According to ML-r2SCAN, Sc₃TlO₂ (#59) has an intensity reflection coefficient at 450 nm of 46.5 %.

At the ML-r2SCAN+rVV10 level, ThAlB (#129) shows a V/N of 18.6 Å3/atom.

At the ML-r2SCAN level, Ba(XeF₂)₅(SbF₆)₂ (#69) shows a predicted change in the smallest direct energy gap per unit volumetric strain of 1.61 eV.

According to ML-r2SCAN, Nb5PdPt4 (P4/mmm) has an average sound velocity of 3.18 km s⁻¹.